Compound  Symmetry  Functional  Estimated bandgap energy [eV]
tetragonal BaSb₂V₂  P4/mbm, No. 127  ML-r2SCAN  0.00
tetragonal Co₄Ru₂SiSn  P4/mmm, No. 123  ML-r2SCAN  0.00